Approximate values: calculated results with some random noise added.

With the approximate HSE06 hybrid DFT functional, the metastable trap depth E_c − E_t (0/−1) for a B–Ge defect pair (BAl–GeAl) in wurtzite aluminium nitride (P63mc) works out to 1.49 eV.
In the approximate HSE06 hybrid DFT description of a P–O defect pair (P_C–O_i) in 4H-carborundum (remark: P_C–O_i(+1) is lower with its parts further apart), the metastable trap depth E_c − E_t (+1/0) is -0.08 eV.
What does approximate HSE06 hybrid DFT give for the metastable trap depth E_c − E_t (+2/+1) of a Be–vacancy defect pair (BeGa–VAs) in cubic gallium(III) arsenide? 0.75 eV.
For an Al–La defect pair (AlSi–LaZr) in ZrSiO4 (zirconium orthosilicate) (I41/amd), the metastable trap depth E_c − E_t (0/−1) expected from approximate HSE06 hybrid DFT is 6.2 eV.
The approximate HSE06 hybrid DFT value of the metastable trap depth E_c − E_t (−1/−2) for N on O's site next to interstitial H in monoclinic HfO2 (P21/c) is 2.48 eV.
Approximate HSE06 hybrid DFT puts the metastable trap depth E_c − E_t (0/−1) for a Ti–H defect pair (Ti_Hf–H_i) in HfSiO4 (hafnium orthosilicate) (I41/amd) at about 1.37 eV.
Density functional theory with approximate HSE06 hybrid DFT puts the metastable trap depth E_c − E_t (−2/−3) for an Al–Ge defect pair (AlLa–GeLa) in hexagonal lanthanum(III) oxide (P-3m1) at about 2.11 eV.
The metastable trap depth E_c − E_t (−2/−3) obtained with approximate HSE06 hybrid DFT for a B–H defect pair (B_Be–H_i) in bromellite (beryllia) is about 0.49 eV.
For a C–Si defect pair (CO–SiHf) in monoclinic hafnium dioxide (P21/c), the approximate HSE06 hybrid DFT metastable trap depth E_c − E_t (−1/−2) is about 2.21 eV.
